Estimates only: a machine-learned model predicted what each named method would give, and no value below is a calculation or measurement. Some random noise has been added.

Surrogate r2SCAN+rVV10 relaxed work of separation (cost per unit area of detaching the film, with the impurity on the more favourable face) for Ta2O5(110) (B-type pentoxide structure) covered first with an amount of O equivalent to 1/3 ML and then with Ir(001) (remark: this method failed a lab check: a work of adhesion's change between two substrates): 1.1 J/m².
Result for an interstitial S atom added to a vacant site bordered by one Sn in substitutional positions in silicon (remark: all defects neutral), surrogate HSE06 level, stepwise interstitial binding energy: about 4.0 eV.
[surrogate r2SCAN] The segregation energy for one Cr atom in an interstitial position at the Si(111) face beneath a layer of PdCu3 (relaxed from COD 5910109) (remark: an idealized interface) is -1.49 eV.
Evaluating the pair binding strength (energy by which the neutral pair lies below its separate neutral constituents) for a pair of adjacent defects in germanium comprising an extra C atom between lattice sites and a single Sn atom replacing Ge with surrogate HSE06 gives about 0.5 eV.
Note that the surrogate HSE06 pair binding energy (energy of the isolated neutral defects minus that of the neutral pair) for the C interstitial as a nearest neighbour of an extra Ni atom between lattice sites in bulk 2H-MoS2 is 0.4 eV.
The pair binding energy (neutral charge states, negative if unbound) that surrogate HSE06 assigns to a single Ta interstitial adjacent to the Li interstitial in Si is 0.86 eV.
For reference, the surrogate r2SCAN+rVV10 film-substrate work of separation (including relaxation, with the impurity remaining on the surface where it is more stable) for a film of Ru(0001) on SiO2(101) (α-cristobalite structure) with Cl at 13.5 atoms per nm² at the interface (remark: this method failed a lab check: a work of adhesion's change between two substrates) is 0.4 J/m2.
At the surrogate HSE06 level, the capture energy (drop in energy on adding one neutral interstitial to the neutral cluster) for the defect in Si (Fd-3m) made by adding interstitial Cr to a dopant-vacancy complex of composition P4V is 2.3 eV.
[surrogate r2SCAN+rVV10] The work of separation (relaxed, with the impurity staying on whichever surface gives the lower energy) for Li(110)/N-ended Ta2N(-12-11) (ε-Fe2N structure) with H at an areal density of 7.8 nm^-2 between film and substrate (remark: this method has passed no lab check, and failed one on pairs that react) is 1.9 J/m2.
We consider a substitutional Li atom with the Ta_i defect as its nearest neighbour in germanium, for which the surrogate HSE06 binding energy (separated minus paired, all defects neutral) is about 2.4 eV.
Going by surrogate HSE06, the binding energy (energy released when two neutral defects form a neutral pair) for a defect pair in bulk 2H-MoS2 with C at a site normally held by Mo next to the Te-on-S substitution should be 0.5 eV.
